Machine-learning estimates, not calculations

Task: estimate the ML-predicted r2SCAN+rVV10 result for Pnma Ni2Ge(100)/R-3m NaYS2(0001) (remark: this method failed a lab check: work of separation).
Answer: work of separation 0.99 J/m²

Task: estimate the ML-predicted r2SCAN+rVV10 result for C2/m ZnV2O6(001)/R-3m Sr3V2O8(0001).
Answer: work of separation 0.76 J/m²

Task: estimate the ML-predicted r2SCAN+rVV10 result for P21/c Co2Al9(001)/Fm-3m Rh(110).
Answer: work of separation 5.62 J/m²

Task: estimate the ML-predicted r2SCAN+rVV10 result for P6/mmm VB2(10-12)/Pnma Ni2Si(001).
Answer: work of separation 4.09 J/m²